Neural-network predictions (not simulated directly)

Mg2Al2S5 (P2_1, No. 4), (10-1) face
functional: ML-r2SCAN
E_vac − E_VBM: 6.5 eV

Rb2Li3I5 (C2/m), (20-1) surface
functional: ML-r2SCAN+rVV10
E_vac − E_VBM: 5.9 eV

CsRu(CN)3 (P-31c), (3-1-21) surface
functional: ML-r2SCAN+rVV10
E_vac − E_VBM: 5.0 eV

HfMg7Ge9PbO28 (Pnnm, No. 58), (101) face
functional: ML-r2SCAN
E_vac − E_VBM: 6.2 eV

Sr2V3O9 (Cc, No. 9), (010) face
functional: ML-r2SCAN
E_vac − E_VBM: 5.0 eV

Ni2Hf3O8 (C2/m, No. 12), (100) face
functional: ML-r2SCAN
E_vac − E_VBM: 5.9 eV

LaNbO4 (P-421m), (110) surface
functional: ML-r2SCAN+rVV10
E_vac − E_VBM: 6.6 eV

MgAs2S4 (C2/m, No. 12), (001) face
functional: ML-r2SCAN
E_vac − E_VBM: 5.8 eV

Ba2LaO3Br (P4/nmm, No. 129), (110) face
functional: ML-r2SCAN
E_vac − E_VBM: 4.4 eV

CaV5AgO12 (P321, No. 150), (20-21) face
functional: ML-r2SCAN+U
E_vac − E_VBM: 5.7 eV

BaZnBi2Te5 (Cmcm), (010) surface
functional: ML-r2SCAN
E_vac − E_VBM: 5.1 eV

La3Zn2Sb3O14 (R-3m, No. 166), (01-18) face
functional: ML-r2SCAN
E_vac − E_VBM: 5.5 eV